Estimated by a model fitted to DFT

Compound; Method; Remark; Work of separation [J/m²]
AuSn₄ (110)/Nb (100); surrogate r²SCAN+rVV10; -; 3.3
I-42d CuInSe2(110) on P-4m2 AlInAs2(100) [zincblende (110)]; surrogate r²SCAN+rVV10; -; 1.4
bcc W (110)/Rb₂PtCl₆ (110); surrogate r²SCAN+rVV10; this method failed a lab check: work of separation; 1.1
Pt₂Ge (101̄1)/LaPb₃ (110); surrogate r²SCAN+rVV10; -; 2.5
monoclinic MoO₂ (010)/hexagonal Co (101̄0); surrogate r²SCAN+rVV10; -; 2.1
FeP₂ (101)/ZnSe (100); surrogate r²SCAN+rVV10; -; 1.1
Ir₃Ge₇ (110)/hexagonal Co (101̄1); surrogate r²SCAN+rVV10; -; 3.4
PbS (110)/InAs (100); surrogate r²SCAN+rVV10; -; 0.7